Properties predicted by machine learning.

| Formula | Space group | Functional | Average surface stress (fxx + fyy)/2 (positive in tension) [N/m] |
|---|---|---|---|
| In₂TiTe₄(210) slab | I4̄, no. 82 | ML-DFT-r2SCAN | 0.38 |
| CoAuSb₆(201̄) slab | C2/m, no. 12 | ML-DFT-r2SCAN | 0.62 |